Surrogate-model predictions

With ML-estimated r²SCAN+rVV10, we obtain for hexagonal WSe2(0001) on top of tetragonal InGaP2(100) [zincblende (110)] a work per unit area to separate the interface into two free surfaces of 0.3 J/m^2.
Calculations on cubic Ca3BiN(100) on top of cubic BaZrO3(100) with ML-estimated r²SCAN+rVV10 yield a work per unit area to separate the interface into two free surfaces of 1.87 J/m^2.
With ML-estimated r²SCAN+rVV10, we obtain for the Ni(001)/NaCl(110) interface (remark: this method failed a lab check: a work of adhesion's change between two substrates) a reversible work per unit area to separate the interface into two free surfaces of 0.74 J/m^2.
Calculations on the Hf(0001)/IrO2(110) interface with ML-estimated r²SCAN+rVV10 (remark: this method has passed no lab check, and failed one on pairs that react) yield a reversible work per unit area to separate the interface into two free surfaces of 5.67 J/m^2.